Estimates, from a fitted model

Table. ML-estimated band gap [eV].
Cs₂CdGe₂S₆: 2.98
LiCeS₂: 2.15
Cs₂(N₃)I: 4.75
Mg₂AgAuS₄: 1.93
La₁.₆MnCr₀.₄NiO₆ (P2₁/c, no. 14): 1.34
Ag2BaGe0.95Si0.05Se4: 1.56
Cs₀.₀₆K₀.₉₄TaO₃: 3.49
Ga₁.₆Cu₀.₂₆S₂.₇₄: 2.53
Y₀.₉₅Sc₀.₀₅H₃: 2.59
ZnCr₁.₈₈La₀.₁₂Se₄: 1.27
EuTb₂S₄: 1.71
Sn3Sb2Te6: 0.35
Cs2SnBr2.26Cl3.74 (Fm-3m): 3.84
Al₀.₁₅Zn₀.₈₅P₀.₁S₀.₉: 3.03
As₁.₉Sb₀.₁O₅: 3.95
Y₄MnSe₄O₃.₆S₀.₄: 1.55
CsTi₃Bi₄N₁₂: 1.43
Fe₂AsBiSe₅: 0.54
Li₂Pt₀.₂Eu₀.₈SiS₄: 2.46
Tl₄CuSb₂Cl₁₂ (C2/m, no. 12): 1.71
EuNaO₃Se: 2.28
Co₂RuS₄: 0.19
Er₃In₅O₁₂: 3.69
InAg₀.₉₂K₀.₀₈W₂O₈: 3.17
Cd0.06Mn0.94Br2: 4.78
Mn₀.₀₅Ni₀.₉₅O: 3.67
Mg₃Ga₆CuTe₁₃: 1.26
Pd₆Ge₆O₂₄H₁₂: 2.55
HfIn₅Te₈: 0.61
NdTa(SeO₄)₂: 4.19
CuSbPbS₂.₁Se₀.₉: 1.09
Cs₂LiLaBr₆ (P2₁/c, no. 14): 5.76